ML estimates for materials that may not exist.

Formula & Space group & System & Method & Remark & (0/1-) thermodynamic transition level above the valence band edge [eV] \\
\hline
ZnSe & P6_3mc, #186 & Cu substituting for Zn & ML-HSE06 hybrid DFT & further charges may be stable & 0.8 \\